Estimates for ideal, clean interfaces

At the ML-r²SCAN+rVV10 level, a WC-type ZrTe(101̄0)/tetragonal YSi₂(001) stack shows an ideal work of separation of 0.96 J m⁻².

At the ML-r²SCAN+rVV10 level, RuAl(110) on a Mo-terminated Mo₃Si(001) substrate (remark: this method has passed no lab check, and failed one on pairs that react) shows an ideal work of separation of 3.9 J m⁻².

At the ML-r²SCAN+rVV10 level, a cubic HoTl(111)/hexagonal Ta₃AlC₂(0001) stack shows an ideal work of separation of 3.27 J m⁻².

According to ML-r²SCAN+rVV10, a Td-WTe₂(001)/antiperovskite Na₃OCl(110) stack (remark: this method failed a lab check: work of separation) has an ideal work of separation of 0.42 J m⁻².

At the ML-r²SCAN+rVV10 level, a cubic HfW₂(110)/monoclinic InTaO₄(010) stack (remark: this method failed a lab check: work of separation) shows an ideal work of separation of 2.77 J m⁻².

According to ML-r²SCAN+rVV10, a cubic TiN(100)/orthorhombic ScSi(010) stack has an ideal work of separation of 1.51 J m⁻².

According to ML-r²SCAN+rVV10, Im-3m Cr(110) on Pnma GdAlO3(001) (remark: this method failed a lab check: work of separation) has an ideal work of separation of 2.13 J m⁻².

According to ML-r²SCAN+rVV10, a cubic TiC(100)/orthorhombic CoB(001) stack has an ideal work of separation of 3.43 J m⁻².

At the ML-r²SCAN+rVV10 level, Pm-3m NbIr3(100) on P-3m1 CaCd2Sb2(0001) (remark: this method failed a lab check: work of separation) shows an ideal work of separation of 2.72 J m⁻².

At the ML-r²SCAN+rVV10 level, a cubic ScPt₃(110)/cubic MgAl₂O₄(110) stack (remark: this method failed a lab check: work of separation) shows an ideal work of separation of 1.8 J m⁻².

At the ML-r²SCAN+rVV10 level, a cubic CoSi₂(111)/tetragonal Ca₂ZnN₂(110) stack (remark: this method failed a lab check: work of separation) shows an ideal work of separation of 2.01 J m⁻².

At the ML-r²SCAN+rVV10 level, Pnnm OsP2(101) on Pa-3 RuSe2(100) shows an ideal work of separation of 2.62 J m⁻².

According to ML-r²SCAN+rVV10, a D0a TaNi₃(100)/tetragonal Sn(101) stack has an ideal work of separation of 2.85 J m⁻².

At the ML-r²SCAN+rVV10 level, Fm-3m Pt(100) on P63cm GdInO3(10-10) (remark: this method failed a lab check: work of separation) shows an ideal work of separation of 2.08 J m⁻².

At the ML-r²SCAN+rVV10 level, a CrB-type TaB(010)/cubic TiW(111) [bcc (111)] stack shows an ideal work of separation of 5.29 J m⁻².

According to ML-r²SCAN+rVV10, a tetragonal ThOTe(001)/tetragonal InGaAs₂(001) [zincblende (100)] stack has an ideal work of separation of 0.54 J m⁻².

At the ML-r²SCAN+rVV10 level, Pm-3m YMg(100) on Pnnm PtGe2(110) shows an ideal work of separation of 3.32 J m⁻².

According to ML-r²SCAN+rVV10, a cubic TiRu(111)/hexagonal Hf(0001) stack has an ideal work of separation of 4.85 J m⁻².

According to ML-r²SCAN+rVV10, Fd-3m TiW(111) [bcc (111)] on Fm-3m K2S(111) (remark: this method failed a lab check: work of separation) has an ideal work of separation of 0.8 J m⁻².

According to ML-r²SCAN+rVV10, a hexagonal Ti₂GaC(0001)/Mn5Si3-type Y₅Si₃(0001) stack has an ideal work of separation of 3.07 J m⁻².

At the ML-r²SCAN+rVV10 level, a Heusler Co₂FeSi(110)/tetragonal Nb₄O₅(100) stack shows an ideal work of separation of 3.78 J m⁻².

According to ML-r²SCAN+rVV10, a tetragonal PbTiO₃(100)/tetragonal PrOCl(001) stack has an ideal work of separation of 0.74 J m⁻².

At the ML-r²SCAN+rVV10 level, a CrB-type NiB(010)/hexagonal MoN(101̄0) stack shows an ideal work of separation of 3.02 J m⁻².

According to ML-r²SCAN+rVV10, Pt(111) on HfC(001) (rock salt structure) (remark: this method has passed no lab check, and failed one on pairs that react) has an ideal work of separation of 3.63 J m⁻².